# Approximate values from a learned model (not first-principles results)

ML-r²SCAN run on crystalline Zr3Hf on amorphous ZrO2 (remark: a learned potential made the glass; this method failed a lab check) finished: effective work function = 3.57 eV
ML-r²SCAN run on crystalline Re3Cr on an a-Al2O3 substrate (remark: a learned potential made the glass; this method failed a lab check) finished: effective work function = 4.60 eV
ML-r²SCAN run on MgZr on amorphous HfO2 (remark: a learned potential made the glass; this method failed a lab check) finished: effective work function = 3.32 eV
ML-r²SCAN run on Al3Ti on amorphous SiO2 (remark: a learned potential made the glass; this method failed a lab check) finished: effective work function = 3.96 eV
ML-r²SCAN run on Au3Ta on amorphous SiO2 (remark: a learned potential made the glass; this method failed a lab check) finished: effective work function = 4.48 eV
ML-r²SCAN run on crystalline HfSc on an a-Al2O3 substrate (remark: a learned potential made the glass; this method failed a lab check) finished: effective work function = 3.43 eV
ML-r²SCAN run on Mg3Au on an a-SiO2 substrate (remark: a learned potential made the glass; this method failed a lab check) finished: effective work function = 3.37 eV
ML-r²SCAN run on NbSi on an a-Al2O3 substrate (remark: a learned potential made the glass; this method failed a lab check) finished: effective work function = 4.10 eV
ML-r²SCAN run on Pb3Tc on an a-HfSiO4 substrate, with 7 interfacial O atoms per nm² (remark: a learned potential made the glass; this method failed a lab check) finished: effective work function = 4.77 eV
ML-r²SCAN run on Zr3W on an a-ZrO2 substrate, with 4.5 interfacial O atoms per nm² (remark: a learned potential made the glass; this method failed a lab check) finished: effective work function = 3.61 eV
ML-r²SCAN run on PdW on an a-HfSiO4 substrate (remark: a learned potential made the glass; this method failed a lab check) finished: effective work function = 4.56 eV
ML-r²SCAN run on crystalline ZrCr on an a-ZrO2 substrate, with 7 interfacial O atoms per nm² (remark: a learned potential made the glass; this method failed a lab check) finished: effective work function = 3.57 eV
ML-r²SCAN run on Sr3Hf on amorphous SiO2 (remark: a learned potential made the glass; this method failed a lab check) finished: effective work function = 2.89 eV
ML-r²SCAN run on crystalline Y3Nb on an a-Al2O3 substrate, with 2 interfacial O atoms per nm² (remark: a learned potential made the glass; this method failed a lab check) finished: effective work function = 3.28 eV
ML-r²SCAN run on Pb3Ba on an a-HfO2 substrate (remark: a learned potential made the glass; this method failed a lab check) finished: effective work function = 3.41 eV
ML-r²SCAN run on crystalline Hf3RuBe4 on an a-HfO2 substrate (remark: a learned potential made the glass; this method failed a lab check) finished: effective work function = 3.59 eV
ML-r²SCAN run on Al3Ga on an a-HfSiO4 substrate, with 2 interfacial O atoms per nm² (remark: a learned potential made the glass; this method failed a lab check) finished: effective work function = 4.02 eV
ML-r²SCAN run on crystalline Ti3Mo on amorphous ZrO2 with 7 O/nm² between them (remark: a learned potential made the glass; this method failed a lab check) finished: effective work function = 3.61 eV
ML-r²SCAN run on largely disordered AlIr on an a-HfO2 substrate (remark: a learned potential made the glass; this method failed a lab check) finished: effective work function = 4.05 eV
ML-r²SCAN run on Hf3Bi on an a-ZrO2 substrate, with 4.5 interfacial O atoms per nm² (remark: a learned potential made the glass; this method failed a lab check) finished: effective work function = 3.55 eV
ML-r²SCAN run on crystalline Ta3Zn on amorphous HfSiO4 (remark: a learned potential made the glass; this method failed a lab check) finished: effective work function = 4.09 eV
ML-r²SCAN run on Hf3Sb on an a-HfSiO4 substrate (remark: a learned potential made the glass; this method failed a lab check) finished: effective work function = 3.92 eV
ML-r²SCAN run on crystalline Ta3HfN4 on an a-HfSiO4 substrate (remark: a learned potential made the glass; this method failed a lab check) finished: effective work function = 4.83 eV
ML-r²SCAN run on Pt3Re on amorphous ZrO2 (remark: a learned potential made the glass; this method failed a lab check) finished: effective work function = 4.83 eV